ML estimates for real and hypothetical materials (not simulated directly)

KZn2AuS4 in I-42m / ML-r2SCAN / effective mass of electrons: 0.61 m₀
IrNbSi in F$\bar{4}$3m / ML-r2SCAN / effective mass of electrons: 0.249 m₀
BiMg$_3$As in P2$_1$/c / ML-r²SCAN+rVV10 / effective mass of electrons: 0.207 m₀
CdK$_2$CsCl$_5$ in P$\bar{3}$ / ML-r²SCAN+rVV10 / effective mass of electrons: 0.58 m₀
Se$_{12}$H$_{17}$ClN$_2$OS in P$\bar{1}$ / ML-r²SCAN+rVV10 / effective mass of electrons: 1.43 m₀
MoAg$_6$O$_6$ in R$\bar{3}$ / ML-r2SCAN / effective mass of electrons: 0.89 m₀
Cu2CoF6 in P222 / ML-r²SCAN+U / effective mass of electrons: 10.9 m₀
YLu3Cu3AsO9 in R-3m / ML-r²SCAN, over all directions / effective mass of electrons: 0.71 m₀